A fitted model's guesses for materials that may not exist (not first-principles results):

With ML-r2SCAN+rVV10, we obtain for amorphous Zn68Si18Sn8Hf6 oxide (remark: a learned potential made the glass) an E_form of -2.08 eV/atom.

With ML-r2SCAN, we obtain for Al4Pt2Y3 in No. 12 a plasma frequency ω_p of 3.21 eV.